Predictions of a model fitted to DFT for known or invented materials (not first-principles results):

ML-r²SCAN predicts that TlInGa2N4 (I-42m) has an electron effective mass m* of 0.07 m0.